Estimates for ideal, clean interfaces

Crystal  Method  Remark  Ideal work of separation [J/m^2]
ZnSnP<sub>2</sub>(100) [I-42d]/SrO(100) [Fm-3m]  ML-estimated r2SCAN+rVV10  -  0.31
Ce(111) bonded to C-terminated Ti<sub>3</sub>AlC(111)  ML-estimated r2SCAN+rVV10  this method has passed no lab check, and failed one on pairs that react  3.49